# Surrogate-model predictions for materials that may not exist

Task: estimate the ML-r2SCAN result for tetragonal Ir2BeSi (No. 139).
Answer: magnetic moment per atom 0.000 μB/atom

Task: estimate the ML-r²SCAN+rVV10 result for trigonal BaCaSnCl6 (No. 163).
Answer: density of states effective mass of holes 7.7 m_e

Q: What does ML-r2SCAN give for orthorhombic Th5Ge2As2 (No. 64)?
A: The imaginary part of the interband dielectric function at 0.5 eV is 72.

Q: What does ML-r²SCAN+rVV10 give for monoclinic KSeCN (No. 14)?
A: The second-order elastic constant C33 is 26 GPa.